Machine-learning estimates, not calculations

formula & functional & remark & result \\
\hline
MAX-phase Zr$_{2}$InN(0001)/rhombohedral Ba$_{2}$BiSbO$_{6}$(11$\bar{2}$0) stack & ML-predicted r2SCAN+rVV10 & this method failed a lab check: work of separation & work of separation per unit area 3.84 J/m2 \\
C15 YNi$_{2}$(111)/cubic LaP(100) stack & ML-predicted r2SCAN+rVV10 & this method failed a lab check: work of separation & work of separation per unit area 2.13 J/m2 \\
P6/mmm NbB2(11-20) on P-1 HfZrO4(101) [baddeleyite (-101)] & ML-predicted r2SCAN+rVV10 & this method failed a lab check: work of separation & work of separation per unit area 2.3 J/m2 \\
cubic ScPd$_{3}$(111)/tetragonal Sn(100) stack & ML-predicted r2SCAN+rVV10 & - & work of separation per unit area 2.41 J/m2 \\
cubic Ir$_{3}$Ge$_{7}$(100)/bcc V(100) stack & ML-predicted r2SCAN+rVV10 & - & work of separation per unit area 3.9 J/m2 \\
R-3m Bi(01-12) on P-3m1 CaMg2As2(0001) & ML-predicted r2SCAN+rVV10 & this method failed a lab check: work of separation & work of separation per unit area 0.51 J/m2 \\
P-6m2 WC(10-10) on P-3m1 CaMg2As2(10-11) & ML-predicted r2SCAN+rVV10 & this method failed a lab check: work of separation & work of separation per unit area 1.04 J/m2 \\
Al(001)/PdCoO$_{2}$(01$\bar{1}$2) stack & ML-predicted r2SCAN+rVV10 & this method has passed no lab check, and failed one on pairs that react & interface separation energy 2.81 J/m2 \\
hexagonal Zr$_{3}$Al$_{3}$C$_{5}$(0001)/cubic Cu$_{3}$Au(111) stack & ML-predicted r2SCAN+rVV10 & - & work of separation per unit area 2.69 J/m2 \\
hexagonal LaZn$_{5}$(11$\bar{2}$1)/tetragonal Mo$_{5}$Si$_{3}$(100) stack & ML-predicted r2SCAN+rVV10 & - & work of separation per unit area 3.36 J/m2 \\
R32 Ni3Se2(10-11) on C2/c CaGa4O7(100) & ML-predicted r2SCAN+rVV10 & this method failed a lab check: work of separation & work of separation per unit area 0.92 J/m2 \\
TiN(001)/B-terminated YB$_{2}$(0001) stack & ML-predicted r2SCAN+rVV10 & this method has passed no lab check, and failed one on pairs that react & interface separation energy 3.31 J/m2 \\
orthorhombic ScGe$_{2}$(021)/hexagonal BaAgSb(0001) stack & ML-predicted r2SCAN+rVV10 & this method failed a lab check: work of separation & work of separation per unit area 0.78 J/m2 \\
cubic CsPbBr$_{3}$(110)/orthorhombic LaYO$_{3}$(100) stack & ML-predicted r2SCAN+rVV10 & - & work of separation per unit area 0.67 J/m2 \\
Pt(111) on LaInO3(010) (orthorhombic perovskite structure) & ML-predicted r2SCAN+rVV10 & this method failed a lab check: a work of adhesion's change between two substrates & interface separation energy 1.99 J/m2 \\
hexagonal Tm(0001)/L21 Co$_{2}$FeAl(111) stack & ML-predicted r2SCAN+rVV10 & - & work of separation per unit area 4.31 J/m2 \\
hexagonal Na$_{3}$As(10$\bar{1}$0)/hexagonal Al$_{5}$C$_{3}$N(0001) stack & ML-predicted r2SCAN+rVV10 & - & work of separation per unit area 0.45 J/m2 \\
hexagonal Pt$_{2}$B(10$\bar{1}$0)/orthorhombic Pd$_{3}$Te$_{2}$(021) stack & ML-predicted r2SCAN+rVV10 & - & work of separation per unit area 2.26 J/m2 \\
hexagonal WN(10$\bar{1}$0)/orthorhombic PbZrO$_{3}$(001) stack & ML-predicted r2SCAN+rVV10 & this method failed a lab check: work of separation & work of separation per unit area 1.87 J/m2 \\
tetragonal TiAl(110)/TaN(11$\bar{2}$0) (P$\bar{6}$2m) stack & ML-predicted r2SCAN+rVV10 & - & work of separation per unit area 3.65 J/m2 \\
TiSi$_{2}$(001) (Fddd)/hexagonal Ta$_{2}$AlC(0001) stack & ML-predicted r2SCAN+rVV10 & - & work of separation per unit area 4.84 J/m2 \\
tetragonal WSi$_{2}$(101)/trigonal BaSb$_{2}$O$_{6}$(11$\bar{2}$0) stack & ML-predicted r2SCAN+rVV10 & this method failed a lab check: work of separation & work of separation per unit area 2.41 J/m2 \\
P63/mmc Tl(10-11) on I41/amd YVO4(100) & ML-predicted r2SCAN+rVV10 & this method failed a lab check: work of separation & work of separation per unit area 0.48 J/m2 \\
I4/m Hf5Te4(110) on Fm-3m Rh(100) & ML-predicted r2SCAN+rVV10 & - & work of separation per unit area 2.92 J/m2 \\